Estimates, from a fitted model

Columns: ML-estimated static dielectric constant ε(0); ML-estimated band gap E_g [electronvolts]; ML-estimated thermal conductivity [W m⁻¹ K⁻¹]; ML-estimated Debye temperature Θ_D [K]
Cd0.46OZn0.54: 10.2 2.7 11 338
La0.42Y1.58Zr2O7: 30.4 5.0 1.7 561
K2HfI6 (potassium hafnium iodide): 8.2 2.6 0.55 112
Te0.2S0.8: 10.4 2.0 1.5 175
Mg2La3Sb3O14: 16.9 4.3 2.8 481
S0.98Ce0.02: 6.1 2.3 1.9 184